Calculated results with some random noise added

zinc-blende BAs, Mg_B with a neighbouring V_B [-4] by approximate r2SCAN (remark: The guest and the vacancy have formal charges of one sign, so they may repel, and be kept together only by the definition; The r2SCAN search in 216 sites also met a path whose top is at only about 3.3 eV; The program warned of excitonic_instability at the lowest form or on the highest hop, so an electronic state may not be the lowest; At the highest saddle the closed shell isn't the lowest electronic state; In r2SCAN a state with 2 unpaired electrons is lower at the lowest form or the saddle, and no path was calculated in it) → migration barrier (in all three dimensions) 3.73 eV
zinc-blende ZnS, 0 state of vacancy-mediated Sn_Zn (V_Zn partner) by approximate r2SCAN → kinetic barrier to long-range diffusion (in all three dimensions) 1.08 eV
bcc Mo, Ge_Mo–V_Mo pair by approximate r2SCAN → hopping barrier for long-range diffusion (in all three dimensions) 1.63 eV
bixbyite Y2O3, Fe on interstitial sites, q = 0, unpaired electrons: 2 by approximate r2SCAN → migration energy (in all three dimensions) 0.46 eV
Si, interstitial Zn carrying total charge 0, diamond-cubic by approximate HSE06 → kinetic barrier to long-range diffusion (in all three dimensions) 1.1 eV
TiC, Ta(Ti) diffusing via V(Ti), rock-salt by approximate r2SCAN (remark: The search reached its limit of time before it had tried every likely hop, so a lower path is likelier than usual; The C atoms round a vacancy of Ti can bond to each other in many ways, of which a search meets only some) → migration barrier (in all three dimensions) 7.06 eV
GeO2 in P42/mnm, Ar on interstitial sites, q = 0, rutile by approximate r2SCAN → hopping barrier for long-range diffusion (along [0 0 1]) 0.44 eV
zinc-blende GaAs, Ti on the Ga site paired with a Ga vacancy [-2] by approximate r2SCAN → migration barrier (in all three dimensions) 1.36 eV
SiC, interstitially diffusing Br carrying total charge -1, 4H by approximate r2SCAN → activation energy for migration (within the (0 0 1) plane) 1.27 eV
WS2 in P63/mmc, Mn migration by the interstitial mechanism, bulk 2H, charge 0, unpaired electrons: 3 by approximate HSE06 (remark: In r2SCAN, at the highest saddle, 1.0 electrons are in levels that lie above the host's conduction edge or under 0.15 eV below it, so they may be the host's, and the defect may not hold this charge there) → migration barrier (within the (0 0 1) plane) 0.15 eV
SrTiO3 in I4/mcm, S_O–V_O complex in the +2 charge state, tetragonal by approximate HSE06 → migration enthalpy (in all three dimensions) 0.74 eV
SiO2 in P3221, N_int [-3], α-quartz by approximate r2SCAN (remark: r2SCAN's barrier changed by +0.39 eV from the smaller supercell to the larger, so it may not be converged in the cell's size; In r2SCAN another form that isn't compact lies up to 0.2 eV below the one that the barrier counts from; The lowest form's or the saddle's largest moves, in the smaller cell and then in HSE06, add up to over 0.8 Å, so HSE06's value is less sure) → long-range migration barrier (in all three dimensions) 1.53 eV
BeO, interstitial In, q = +3, wurtzite by approximate r2SCAN (remark: In r2SCAN a form with the displaced host atom further from the guest, or the host further rearranged, lies up to 0.2 eV below the lowest compact form) → energy barrier for diffusion (excluding formation) (within the (0 0 1) plane) 1.89 eV
bixbyite Sc2O3, mobile interstitial Ag in charge state +1 by approximate r2SCAN → diffusion barrier (in all three dimensions) 1.48 eV
germanium, mobile interstitial W carrying total charge +1, unpaired electrons: 1 by approximate r2SCAN (remark: The search reached its limit of time before it had tried every likely hop, so a lower path is likelier than usual; If the spin changes on the way, to 3 unpaired electrons, the barrier in r2SCAN in the smaller cell could be as low as 0.66 eV) → migration barrier (in all three dimensions) 1.34 eV
ZrSiO4 in I41/amd, Ni atom at an interstitial site, q = 0, zircon-type by approximate r2SCAN → energy barrier for diffusion (excluding formation) (along [0 0 1]) 0.03 eV
rock-salt MgO, mobile interstitial Ga in charge state +3 by approximate r2SCAN → migration enthalpy (in all three dimensions) 0.59 eV
polar orthorhombic HfO2, +3 state of interstitial Cr, unpaired electrons: 3 by approximate r2SCAN → kinetic barrier to long-range diffusion (along [0 0 1]) 3.62 eV
C, -1 state of Bi_C–V_C pair, diamond-cubic by approximate r2SCAN (remark: r2SCAN's barrier changed by -0.99 eV from the smaller supercell to the larger, so it may not be converged in the cell's size) → kinetic barrier to long-range diffusion (in all three dimensions) 10.19 eV
AlN in P63mc, Hf(Al) diffusing via V(Al) with charge -2, wurtzite by approximate r2SCAN → migration enthalpy (in all three dimensions) 2.84 eV
Hf0.5Zr0.5O2 in hafnia's polar orthorhombic form, with Hf and Zr in alternate (001) planes, Br interstitial [+1] by approximate r2SCAN → diffusion barrier (along [0 0 1]) 1.39 eV
monoclinic ZrO2, Cr on interstitial sites in charge state +3, unpaired electrons: 3 by approximate r2SCAN → hopping barrier for long-range diffusion (along [1 0 1]) 2.54 eV
HfSiO4 in I41/amd, interstitial Al diffusion, zircon-type, charge +1 by approximate r2SCAN → energy barrier for diffusion (excluding formation) (in all three dimensions) 1.21 eV
TiO2 in I41/amd, In on Ti moving with a neighbouring V_Ti in the -5 charge state, anatase by approximate HSE06 (remark: The guest and the vacancy have formal charges of one sign, so they may repel, and be kept together only by the definition) → energy barrier for diffusion (excluding formation) (along [0 1 0]) 2.32 eV